- Zr3AuO (Cmcm), neutral O vacancy: ML-r²SCAN M_tot(with vacancy) − M_tot(pristine) 0.000 Bohr magnetons